Approximate values from a learned model for materials that may not exist:

## a-Ga26S46Se28
ML-r2SCAN+rVV10 results
remark: a learned potential made the glass
density: 3.51 g/cm^3

## a-SiBOxNy (Si:B = 92:8, O:N = 73:27)
ML-r2SCAN+rVV10 results
remark: a learned potential made the glass
density: 2.41 g/cm^3

## 39.8ZnO·19.3In2O3·36SnO2·5Ga2O3 glass
ML-r2SCAN+rVV10 results
remark: a learned potential made the glass
density: 6.38 g/cm^3

## amorphous Si50Al24Zn19Ba7 oxide
ML-r2SCAN+rVV10 results
remark: a learned potential made the glass
density: 3.14 g/cm^3

## amorphous Ta59Si41
ML-DFT-r2SCAN results
remark: a learned potential made the glass
density: 12.20 g/cm^3

## a-SiHfOxNy (Si:Hf = 84:16, O:N = 20:80)
ML-r2SCAN+rVV10 results
remark: a learned potential made the glass
density: 4.18 g/cm^3

## a-Se97Si3
ML-r2SCAN+rVV10 results
remark: a learned potential made the glass
density: 4.11 g/cm^3

## a-Si0.53In0.33Hf0.14O1.835
ML-r2SCAN+rVV10 results
remark: a learned potential made the glass
density: 4.71 g/cm^3